Estimates, from a fitted model

For each compound: ML-estimated fundamental gap [eV]; ML-estimated polycrystalline bulk modulus [GPa]; ML-estimated volume per atom [Å³]; ML-estimated θ_D [kelvins]
BH4SeBr3N2O6 3.22 13.7 14.94 204
Rb2Ta2P2S11 2.22 17.9 25.6 188
EuHBr0.9Cl0.1 2.37 34.9 21.1 219
Lu7RbS11 2.21 62 24.8 242
Li3IO5 3.96 67 10.25 478
AgRb(PSe3)2 2.03 17.8 27.3 151
CdLuCsSe3 2.53 24.9 30.6 158
H0.05CdBi0.1P1.9 [I4122, tetragonal] 1.47 49.4 22.2 265
Co4Ho2Sr2O11 0.96 148 11.12 432
SiO1.8S0.2 6.97 43.0 14.89 524
Gd0.8Sm0.2Sc3S6 1.72 82 20.8 356
Hf3YS10 1.78 47.3 22.2 252
InAs0.91P0.09 0.45 60 27.6 248
VGdLa4O10 3.13 122 15.33 379
Cs2SnI5.33Cl0.67 1.30 10.5 43.2 101
SnGaKS4 2.81 20.3 27.1 206